Approximate values: calculated results with some random noise added.

For the valence band offset (Sb2Te3 relative to PtSe2) for the platinum diselenide/antimony telluride vdW heterojunction (remark: this method failed a lab check: barrier for holes), the approximate r2SCAN+rVV10 with HSE06 band edges value is about 0.74 eV.
For the bismuth oxybromide/Sb2Te2Se vdW heterojunction (remark: this method failed a lab check: barrier for holes), approximate r2SCAN+rVV10 with HSE06 band edges gives the valence band offset (Sb2Te2Se relative to BiOBr) as about 2.8 eV.
In the approximate r2SCAN+rVV10 with HSE06 band edges description of the hafnium diselenide/lead iodide vdW heterojunction (remark: this method failed a lab check: barrier for holes), the valence band offset (PbI2 relative to HfSe2) is -1.0 eV.
With exchange and correlation described by approximate r2SCAN+rVV10 with HSE06 band edges, the valence band offset (In2Se3-oct relative to Mo0.25W0.75Te2) for the Mo0.25W0.75Te2/In2Se3-oct vdW heterojunction (remark: unreliable, as it has next to no gap; this method failed a lab check: barrier for holes) is -2.12 eV.
When the MoSSe/antimonene vdW heterojunction (remark: this method failed a lab check: barrier for holes) is treated with approximate r2SCAN+rVV10 with HSE06 band edges, the valence band offset (antimonene relative to MoSSe) is about 0.60 eV.
The approximate r2SCAN+rVV10 with HSE06 band edges number for the valence band offset (SbI3 relative to WSe2) of the tungsten diselenide/antimony triiodide vdW heterojunction (remark: this method failed a lab check: barrier for holes) is about -1.66 eV.
For the valence band offset (InSe relative to ZrS3) for the zirconium trisulfide/indium monoselenide vdW heterojunction (remark: this method failed a lab check: barrier for holes), the approximate r2SCAN+rVV10 with HSE06 band edges value is about 0.66 eV.
